Compound	Space group	System	Functional	Remark	Result
amorphous selenium-sulfur (46 at.% Se and 54 at.% S)	-	-	ML-HSE	a learned potential made the glass	estimated E_gap (excl. tail states) 2.7 eV
CuRh2GeO6	R3	-	ML-r2SCAN+U	-	effective hole mass 5 m0
hexagonal Cu5 Er15 O14 S21 Ti5	P63	-	ML-r²SCAN	-	ΔH_f -2.6 eV per atom
orthorhombic Al2 In1 O6 Y1	Pmc21	-	ML-r²SCAN	-	estimated band gap 4.2 eV
monoclinic Hg1 Mg2 O5 Rb4	C2/m	-	ML-HSE	-	high-frequency relative permittivity 2.9
monoclinic As1 Ge8 Mo1 Si7 Sn15	C2/c	C on the Sn site	ML-HSE	further charges may be stable	acceptor level (−1/0) above E_v 0.4 eV
single-layer ZrS3/VS2 interface	-	-	ML-r2SCAN+rVV10 with HSE06 band edges	this method failed a lab check	Schottky barrier to the conduction band 0.9 eV
Ba3HgCo2O6	Cmce	-	ML-r²SCAN	-	B_0 81 GPa
Dy(SO3)F	P422	-	ML-r²SCAN	without LO-TO splitting	highest phonon wavenumber at q = 0 (without LO–TO splitting) 1086 cm⁻¹
Hf	P63/mmc	dilute Fe solute	ML-r²SCAN	-	solution energy referenced to the solute's elemental chemical potential 1.1 eV
tetragonal Al6 La1 Pt1	P4/mmm	-	ML-r²SCAN	-	ΔH_f -0.7 eV per atom
monoclinic Co1 Fe3 Ni6	P21/m	-	ML-r²SCAN	-	Drude plasma energy ħΩ_p 5.8 eV
Li2TaO3	Ama2	temperature: 300	ML-r²SCAN	-	mean κ_lat at 300 K with no phonon–isotope scattering (r2SCAN phonon BTE) 7 W/m-K
Ni(001) on PbWO4(101) (scheelite structure)	-	-	ML-r2SCAN+rVV10	this method failed a lab check	ideal work of separation 1.0 J/m2
amorphous arsenic-antimony-sulfur (38 at.% As, 26 at.% Sb and 36 at.% S)	-	-	ML-r2SCAN+rVV10	a learned potential made the glass	ρ 4.4 g/cm³
hexagonal Cs1 Cu3 Se3	P63/mcm	(10-12)-oriented surface	ML-r2SCAN+rVV10	-	work function φ 4.5 eV
TaPO2N2	I41md	temperature: 300	ML-r²SCAN	-	mean κ_lat at 300 K with no phonon–isotope scattering (r2SCAN phonon BTE) 20 W/m-K
tetragonal Ce28 Cl1 Cu1 H32 Ru8 S4	I-4	-	ML-HSE	-	estimated band gap 0.4 eV
triclinic C18H20N4	P-1	-	ML-r2SCAN+rVV10	-	modulus of elasticity in shear 5 GPa
Li4W3O8	Cm	(001) surface	ML-r2SCAN+U+rVV10	-	surface formation energy 0.8 J/m2
monoclinic Ag1 Y1 Zn11	C2/m	-	ML-r²SCAN	-	Drude plasma energy ħΩ_p 5.7 eV
tetragonal Ga3 Ni1 Sr2 Zn4	P-4m2	(111)-oriented surface	ML-r²SCAN	-	surface formation energy 0.9 J/m2
cubic ZnS(110)/hexagonal CaIn2P2(10-10) heterointerface	-	-	ML-r2SCAN+rVV10 with HSE06 band edges	-	barrier height for holes going from the film to the substrate -2.8 eV
rhombohedral C3 Nb2 Zr2	R-3m	-	ML-r²SCAN	-	electrical resistivity at 300 K 20 uOhm cm